Formula; Symmetry; System; Functional; Result
TcAsPO7; P4/nmm; T = 300 K; ML-DFT-r2SCAN; isochoric heat capacity per unit volume 2.1 MJ/(m³ K)
cerium orthophosphate; Cmcm; T = 300 K; ML-r2SCAN+U; anharmonic phonon line width in % of frequency (heat-capacity-weighted average) 1.7
In3AlP4; P-43m; -; ML-r2SCAN+rVV10; cohesive energy 3.7 eV per atom
Al2SnO4; Ama2; interstitial Cl; ML-r2SCAN, against HSE06's band edges; deepest defect level measured from the nearest band edge 1.9 eV